Learned estimates of DFT results for possibly hypothetical materials

monoclinic Co7 Fe3 Po5 Zn2 [No. 12] / ML-r²SCAN+rVV10 / −Re(ε)/Im(ε) at a wavelength of 633 nm 0.01
monoclinic Al2 Cu4 Zr3 [No. 12] / ML-r²SCAN / −Re(ε)/Im(ε) at a wavelength of 633 nm 0.15
tetragonal Nb1 Rh2 V5 [No. 115] / ML-r²SCAN / −Re(ε)/Im(ε) at a wavelength of 633 nm 0.28
monoclinic Ag1 Al1 Sn2 Te4 [No. 10] / ML-r²SCAN+rVV10 / −Re(ε)/Im(ε) at a wavelength of 633 nm 0.00
tetragonal Bi1 Ga5 [No. 83] / ML-r²SCAN / −Re(ε)/Im(ε) at a wavelength of 633 nm 1.77
orthorhombic Au2 In1 Ru5 [No. 71] / ML-r²SCAN / −Re(ε)/Im(ε) at a wavelength of 633 nm 0.42
hexagonal Ca1 Cu1 In1 [No. 189] / ML-r²SCAN+rVV10 / −Re(ε)/Im(ε) at a wavelength of 633 nm 0.64
tetragonal Ga2 Mg1 Sb1 [No. 123] / ML-r²SCAN / −Re(ε)/Im(ε) at a wavelength of 633 nm 0.88
orthorhombic Ga5 Y2 Zn3 [No. 72] / ML-r²SCAN / −Re(ε)/Im(ε) at a wavelength of 633 nm 0.05
rhombohedral La4 Sn1 Zn3 [No. 166] / ML-r²SCAN / −Re(ε)/Im(ε) at a wavelength of 633 nm 0.12
rhombohedral Ca2 Sr1 Zn9 [No. 166] / ML-r²SCAN / −Re(ε)/Im(ε) at a wavelength of 633 nm 1.16
tetragonal Mn8 Zr1 [No. 139] / ML-r²SCAN / −Re(ε)/Im(ε) at a wavelength of 633 nm 0.05
monoclinic Ca2 Rh1 [No. 12] / ML-r²SCAN+rVV10 / −Re(ε)/Im(ε) at a wavelength of 633 nm 0.16
Y5Ni2Ga [C2/m] / ML-r²SCAN / −Re(ε)/Im(ε) at a wavelength of 633 nm 0.23
tetragonal Au6 Ga2 Pd9 Sr4 [No. 121] / ML-r²SCAN / −Re(ε)/Im(ε) at a wavelength of 633 nm 0.21
orthorhombic Ga1 Ir2 Lu2 [No. 71] / ML-r²SCAN / −Re(ε)/Im(ε) at a wavelength of 633 nm 0.05
orthorhombic Rh2 Ta1 [No. 65] / ML-r²SCAN / −Re(ε)/Im(ε) at a wavelength of 633 nm 0.00
tetragonal Cd1 Ni2 Ti3 [No. 123] / ML-r²SCAN / −Re(ε)/Im(ε) at a wavelength of 633 nm 0.01
tetragonal Co1 Nb4 Ni1 [No. 124] / ML-r²SCAN / −Re(ε)/Im(ε) at a wavelength of 633 nm 0.14
rhombohedral Al1 Ir4 Mg1 Pt2 [No. 166] / ML-r²SCAN / −Re(ε)/Im(ε) at a wavelength of 633 nm 0.27
monoclinic Al4 Ni5 Pd1 Pt3 [No. 13] / ML-r²SCAN / −Re(ε)/Im(ε) at a wavelength of 633 nm 0.31
Sc4ZrCo [P4/mmm] / ML-r²SCAN / −Re(ε)/Im(ε) at a wavelength of 633 nm 0.14
monoclinic Al2 Pd6 Ti1 [No. 12] / ML-r²SCAN / −Re(ε)/Im(ε) at a wavelength of 633 nm 0.18
tetragonal Ca2 Fe4 Ga3 Sn1 [No. 115] / ML-r²SCAN / −Re(ε)/Im(ε) at a wavelength of 633 nm 0.28
HfAgZn14 [Cmcm] / ML-r²SCAN / −Re(ε)/Im(ε) at a wavelength of 633 nm 0.29
orthorhombic Ca3 Ge4 Ni1 V6 Zn6 [No. 72] / ML-r²SCAN / −Re(ε)/Im(ε) at a wavelength of 633 nm 0.02
triclinic Al8 Hf1 In3 Pd2 [No. 2] / ML-r²SCAN / −Re(ε)/Im(ε) at a wavelength of 633 nm 0.20
tetragonal In1 Pd2 Y3 [No. 123] / ML-r²SCAN / −Re(ε)/Im(ε) at a wavelength of 633 nm 0.22
cubic Al10 La1 Ni3 Sb4 Y2 [No. 216] / ML-r²SCAN / −Re(ε)/Im(ε) at a wavelength of 633 nm 0.01
tetragonal Ag5 Mg1 Zr2 [No. 139] / ML-r²SCAN / −Re(ε)/Im(ε) at a wavelength of 633 nm 0.33
orthorhombic Ca2 Co4 Ga1 Ge1 [No. 38] / ML-r²SCAN / −Re(ε)/Im(ε) at a wavelength of 633 nm 0.18
rhombohedral Al1 Ga2 La1 Ni4 [No. 166] / ML-r²SCAN / −Re(ε)/Im(ε) at a wavelength of 633 nm 0.51